Sc4FeAl3 (space group P4/mmm); ML-r2SCAN meta-GGA; smallest intraband plasma frequency: 2.49 eV
AgMg (110) in contact with litharge-structured SnO (001); ML-r2SCAN+rVV10 (remark: this method failed a lab check); work of adhesion (limited to the metal's work of cohesion): 0.73 J/m2